compound; symmetry; method; estimated energy band gap [eV]
Mn2P4O13; C2221, no. 20; ML-r2SCAN+U; 1.45